{"compound": "La2FeIrO6", "space_group": "P21/c", "method": "ML-r2SCAN+U", "mean electron mass [m_e]": 5.3}
{"compound": "PbSe2 (lead diselenide)", "space_group": "Pbcn", "method": "ML-HSE06 + spin-orbit coupling", "mean electron mass [m_e]": 0.40}
{"compound": "Ba2CaZr2PdO9", "space_group": "Cmcm", "method": "ML-r²SCAN", "mean electron mass [m_e]": 0.59}
{"compound": "C2H4N4", "space_group": "Cc", "method": "ML-r2SCAN+rVV10", "mean electron mass [m_e]": 4.9}